Estimated by a model fitted to DFT

| formula | case | functional | result |
|---|---|---|---|
| α-Al2O3 | Y at a site normally held by Al paired with Hf on the Al sublattice at nearest-neighbour distance | ML-HSE06 | complex binding energy with E_F at the valence band's top -0.1 eV |
| polar orthorhombic HfO2 | Lu-on-Hf substitution with the Sc-on-Hf substitution as its nearest neighbour | ML-predicted HSE06 | binding energy (positive if they attract) (Lu_Hf(-1) + Sc_Hf(-1) → Lu_Hf–Sc_Hf(-2)) -0.15 eV |
| beta-Ga2O3 | complex of Mg at a Ga site and a Mn interstitial | ML-predicted HSE06 | binding energy (attraction positive) for Mg_Ga(-1) + Mn_i(0) → Mg_Ga–Mn_i(-1) 0.2 eV |
| diamond cubic Si | Ag_Si-C_Si complex | ML-HSE06 | fixed-charge binding energy for Ag_Si(+1) + C_Si(0) → Ag_Si–C_Si(+1) 0.72 eV |